Properties predicted by machine learning (not calculations)

| Crystal | Space group | System | Theory | Remark | Result |
|---|---|---|---|---|---|
| La₃Zr₆Sc₅Ga | P6/mmm, hexagonal | - | ML-r2SCAN | - | K0 60 GPa |
| amorphous Ge27Sb31Se42 | - | - | ML-r2SCAN+rVV10 | a learned potential made the glass | energy of formation -0.1 eV per atom |
| dicalcium silicide | Pnma, orthorhombic | praseodymium-on-calcium substitution | ML-DD-RSH-CAM | further charges may be stable; 4f levels left out | trap level Et − Ev (0/−) 0.8 eV |
| Co₃In | Pm3̄m, cubic | - | ML-r2SCAN | - | orientation-averaged linear expansion coefficient α(300 K) 15 ppm/°C |